# Neural-network predictions for known or invented materials

When vanadium pentoxide (001) with a vanadium (110) overlayer is calculated with ML-r²SCAN+rVV10 with HSE06 band edges, the E<sub>c</sub> − E<sub>F</sub> at the interface is 0.3 eV. We ran ML-r²SCAN+rVV10 with HSE06 band edges on lithium fluoride (110) with a tungsten (110) overlayer and found that its E<sub>c</sub> − E<sub>F</sub> at the interface is 5.5 eV. When Pt3Sn(111) on BeO(11−20) (wurtzite structure) is calculated with ML-r²SCAN+rVV10 with HSE06 band edges, the E<sub>c</sub> − E<sub>F</sub> at the interface is 5.5 eV. We ran ML-r²SCAN+rVV10 with HSE06 band edges on lithium oxide (111) with a lead (111) overlayer and found that its E<sub>c</sub> − E<sub>F</sub> at the interface is 5.0 eV. When Co(0001) on SrO(001) (rock salt structure) is calculated with ML-r²SCAN+rVV10 with HSE06 band edges, the E<sub>c</sub> − E<sub>F</sub> at the interface is 2.3 eV. We ran ML-r²SCAN+rVV10 with HSE06 band edges on calcium tungstate (112) with a hafnium (0001) overlayer and found that its E<sub>c</sub> − E<sub>F</sub> at the interface is 1.0 eV. When yttrium fluoride (001) with a zinc (0001) overlayer is calculated with ML-r²SCAN+rVV10 with HSE06 band edges, the E<sub>c</sub> − E<sub>F</sub> at the interface is 4.2 eV. When yttrium orthosilicate (001) with a rhodium (111) overlayer is calculated with ML-r²SCAN+rVV10 with HSE06 band edges, the E<sub>c</sub> − E<sub>F</sub> at the interface is 3.7 eV. We ran ML-r²SCAN+rVV10 with HSE06 band edges on strontium oxide (110) with a hafnium (0001) overlayer and found that its E<sub>c</sub> − E<sub>F</sub> at the interface is 0.5 eV. When thorium dioxide (110) with a cobalt (0001) overlayer is calculated with ML-r²SCAN+rVV10 with HSE06 band edges, the E<sub>c</sub> − E<sub>F</sub> at the interface is 3.0 eV. When aluminum fluoride (01−12) with a cerium (001) overlayer is calculated with ML-r²SCAN+rVV10 with HSE06 band edges, the E<sub>c</sub> − E<sub>F</sub> at the interface is 2.2 eV. We ran ML-r²SCAN+rVV10 with HSE06 band edges on calcium titanate (100) with a silver (001) overlayer and found that its E<sub>c</sub> − E<sub>F</sub> at the interface is 0.2 eV. When lanthanum scandate (010) with a cobalt (0001) overlayer is calculated with ML-r²SCAN+rVV10 with HSE06 band edges, the E<sub>c</sub> − E<sub>F</sub> at the interface is 3.0 eV. When lanthanum gallate (120) with a ruthenium aluminide (110) overlayer is calculated with ML-r²SCAN+rVV10 with HSE06 band edges, the E<sub>c</sub> − E<sub>F</sub> at the interface is 2.3 eV. We ran ML-r²SCAN+rVV10 with HSE06 band edges on yttrium disilicate (110) with an AgMg (110) overlayer and found that its E<sub>c</sub> − E<sub>F</sub> at the interface is 1.8 eV. We ran ML-r²SCAN+rVV10 with HSE06 band edges on Cu3Au(111) on WO3(010) (monoclinic tungsten trioxide structure) and found that its E<sub>c</sub> − E<sub>F</sub> at the interface is 0.0 eV. We ran ML-r²SCAN+rVV10 with HSE06 band edges on baddeleyite-structured hafnium oxide (−111) with a Pt<sub>3</sub>Sn (111) overlayer and found that its E<sub>c</sub> − E<sub>F</sub> at the interface is 2.5 eV. When Cu3Au(111) on Al2SiO5(001) (andalusite structure) is calculated with ML-r²SCAN+rVV10 with HSE06 band edges, the E<sub>c</sub> − E<sub>F</sub> at the interface is 3.8 eV. We ran ML-r²SCAN+rVV10 with HSE06 band edges on anatase-structured titanium dioxide (101) with a zirconium (0001) overlayer and found that its E<sub>c</sub> − E<sub>F</sub> at the interface is 0.0 eV. We ran ML-r²SCAN+rVV10 with HSE06 band edges on beryllium aluminate (100) with a Cu<sub>3</sub>Au (111) overlayer and found that its E<sub>c</sub> − E<sub>F</sub> at the interface is 5.3 eV. We ran ML-r²SCAN+rVV10 with HSE06 band edges on Cd(0001) on Sr-ended SrHfO3(010) (orthorhombic perovskite structure) and found that its E<sub>c</sub> − E<sub>F</sub> at the interface is 2.7 eV. When Cr(110) on Y2Si2O7(110) (thortveitite structure) is calculated with ML-r²SCAN+rVV10 with HSE06 band edges, the E<sub>c</sub> − E<sub>F</sub> at the interface is 1.9 eV. When RuAl(110) on Ca-ended CaTiO3(010) (orthorhombic perovskite structure) is calculated with ML-r²SCAN+rVV10 with HSE06 band edges, the E<sub>c</sub> − E<sub>F</sub> at the interface is 0.8 eV. When lanthanum gallate (120) with an indium (101) overlayer is calculated with ML-r²SCAN+rVV10 with HSE06 band edges, the E<sub>c</sub> − E<sub>F</sub> at the interface is 2.0 eV. When Pb(001) on HfSiO4(100) (zircon structure) is calculated with ML-r²SCAN+rVV10 with HSE06 band edges, the E<sub>c</sub> − E<sub>F</sub> at the interface is 2.3 eV. We ran ML-r²SCAN+rVV10 with HSE06 band edges on beryllium oxide (10−10) with an osmium (0001) overlayer and found that its E<sub>c</sub> − E<sub>F</sub> at the interface is 5.6 eV. When La-terminated lanthanum oxyorthosilicate (010) with a zinc (0001) overlayer is calculated with ML-r²SCAN+rVV10 with HSE06 band edges, the E<sub>c</sub> − E<sub>F</sub> at the interface is 2.3 eV. When barium fluoride (111) with an AgMg (110) overlayer is calculated with ML-r²SCAN+rVV10 with HSE06 band edges, the E<sub>c</sub> − E<sub>F</sub> at the interface is 2.2 eV. We ran ML-r²SCAN+rVV10 with HSE06 band edges on lithium oxide (111) with a titanium nitride (001) overlayer and found that its E<sub>c</sub> − E<sub>F</sub> at the interface is 3.3 eV. We ran ML-r²SCAN+rVV10 with HSE06 band edges on magnesium gallate (001) with a silver (001) overlayer and found that its E<sub>c</sub> − E<sub>F</sub> at the interface is 1.3 eV. We ran ML-r²SCAN+rVV10 with HSE06 band edges on Hf-terminated strontium hafnate (101) with a zirconium (0001) overlayer and found that its E<sub>c</sub> − E<sub>F</sub> at the interface is 1.6 eV. We ran ML-r²SCAN+rVV10 with HSE06 band edges on lithium oxide (110) with a tungsten (110) overlayer and found that its E<sub>c</sub> − E<sub>F</sub> at the interface is 2.9 eV.